Task: estimate the ML-r2SCAN+rVV10 result for Ba2Ni6GePd (space group R-3m).
Answer: d(log moment)/d(log volume) 2.66

Task: estimate the ML-r2SCAN+rVV10 result for orthorhombic BrO2Pa (space group Cmcm, No. 63).
Answer: predicted min. direct gap 2.64 eV